Machine-learning estimates, not calculations

cubic PrH₂(111)/hexagonal Ti₂AlC(0001) by ML-predicted r²SCAN+rVV10 => work of separation 2.32 J m⁻²